As(0001)/1L SnS2 junction | ML-r²SCAN+rVV10 | unrelaxed W_sep 0.30 J m⁻²
monolayer TiS3 on Ta2Se | ML-r²SCAN+rVV10 | unrelaxed W_sep 0.44 J m⁻²
monolayer BiOCl on Pb(110) | ML-r²SCAN+rVV10 | unrelaxed W_sep 0.28 J m⁻²
monolayer BiOCl on Tl(0001) | ML-r²SCAN+rVV10 | unrelaxed W_sep 0.33 J m⁻²
Sb(0001)/1L WSi2N4 junction | ML-r²SCAN+rVV10 | unrelaxed W_sep 0.25 J m⁻²
monolayer Sb2Te3 on Td-MoTe2 | ML-r²SCAN+rVV10 | unrelaxed W_sep 0.27 J m⁻²
HfSiS/1L MoS2 junction | ML-r²SCAN+rVV10 | unrelaxed W_sep 0.30 J m⁻²
monolayer MoTe2 on 1T-TaSe2 | ML-r²SCAN+rVV10 | unrelaxed W_sep 0.33 J m⁻²
CoSi2(110)/1L MoSe2 junction | ML-r²SCAN+rVV10 | unrelaxed W_sep 0.66 J m⁻²
TiTe2/1L ZrSe3 junction | ML-r²SCAN+rVV10 | unrelaxed W_sep 0.28 J m⁻²
1T-TaSe2/1L PtS2 junction | ML-r²SCAN+rVV10 | unrelaxed W_sep 0.29 J m⁻²
Re(0001)/1L GaSe junction | ML-r²SCAN+rVV10 | unrelaxed W_sep 1.00 J m⁻²